Mg$_{2}$Pt$_{6}$B (space group P4/mmm) / ML-r²SCAN / cohesive energy 5.46 eV/atom
RbYBr$_{4}$ (space group Pbcn) / ML-r²SCAN+rVV10 / transverse sound speed 1.32 km/s
Nb$_{5}$Pd (space group Cmmm) / ML-r²SCAN / states at the Fermi level 0.83 per eV per atom
Ti$_{3}$Fe$_{4}$Ni$_{8}$Ge$_{9}$ (space group Imm2) / ML-r²SCAN / lowest plasma frequency 1.04 eV
CuNiP$_{4}$O$_{12}$ (space group C2/c) / ML-r²SCAN+U / elastic constant (C33) 115 GPa
Ge2SSe3 (space group Pm) / ML-r²SCAN+rVV10 / vibrational free energy (1000 K) -419 meV/atom
BiIn$_{2}$Se$_{4}$ (space group P4/nnc) / ML-r²SCAN and r²SCAN+rVV10 / ionic permittivity 9.1
Na$_{3}$PtAu$_{2}$Sn$_{3}$ (space group P$\bar{6}$2m) / ML-r²SCAN / reflectance (450 nm) 51.1 %
LaYAlNi$_{2}$ (space group R$\bar{3}$m) / ML-r²SCAN / interband ε2 (2 eV) 19.6
La16ZnCd7Ru8O48 (space group Pm) / ML-r²SCAN / log moment slope with log volume 0.20
Li$_{2}$AgF$_{6}$ (space group Pm$\bar{3}$n) / ML-r²SCAN + SOC / valence spin splitting 0.00 meV
Sc$_{3}$Pd$_{2}$Al$_{4}$ (space group C2/m) / ML-r²SCAN / elastic constant (C44) 65.3 GPa